ML estimates.

According to ML-r2SCAN+rVV10, hexagonal Mg (10$\bar{1}$1) on top of tetragonal BaTe$_2$ (101) (remark: this method failed a lab check) has a work of separation of 1.2 J/m². At the ML-DFT (r2SCAN) level, Ca$_5$AuZn$_6$ [Cmmm, No. 65] shows a formation energy of -0.3 eV per atom. According to ML-r2SCAN+rVV10, single-layer ZrSe$_2$ in contact with Sb (01$\bar{1}$2) has a unrelaxed work of separation of 0.4 J/m². According to ML-r2SCAN+rVV10 with HSE06 band edges, single-layer α-In$_2$Se$_3$ (octahedral In down) in contact with VN (100) (remark: this method failed a lab check) has an electron barrier of -0.5 eV. According to ML-r2SCAN+rVV10, C$_{24}$H$_{32}$N$_8$O$_6$S$_2$ [P$\bar{1}$, No. 2] has a predicted band gap of 3.0 eV. According to ML-hybrid DFT (HSE06), TaIn$_4$RuO$_{12}$ [Cm, No. 8] has a predicted band gap of 1.5 eV. At the ML-hybrid DFT (HSE06) level, KScFe(CN)$_6$ [P$\bar{3}$1c, No. 163] shows an electronic permittivity of 2.8. At the ML-DFT (r2SCAN) level, Sr3Sn2O7 [I4/mmm] shows an electronic permittivity by r2SCAN of 3.7. According to ML-hybrid DFT (HSE06), LuO$_2$ [C2/m, No. 12] has an electronic permittivity of 3.7. According to ML-HSE06+SOC, the interface of In$_x$Al$_{1-x}$P (x = 0.75) with GaAs, coherently strained to (001)-oriented In$_{0.4375}$Ga$_{0.5625}$As (remark: this method failed a lab check) has an electron barrier from the first layer into the second of -0.4 eV. According to ML-r2SCAN+rVV10, Sr18Bi4Te3O9 [P222] has a predicted band gap of 1.3 eV. According to ML-r2SCAN with HSE06 band edges, LaPt$_5$ on a ZnO (10$\bar{1}$0) substrate (remark: this method failed a lab check) has an electron barrier of 0.0 eV.